Crystal  Symmetry  Method  Conduction-electron spin splitting [meV]
C₁₅H₁₆INO₃  P2₁, monoclinic  ML-r2SCAN with spin–orbit coupling  0
C14H17NS5  P21  ML-r2SCAN with spin–orbit coupling  0
CaNbB₂O₆  R3̄, rhombohedral  ML-r2SCAN with spin–orbit coupling  0
Mg₃Rb₂S₄  Ibam, orthorhombic  ML-r2SCAN with spin–orbit coupling  0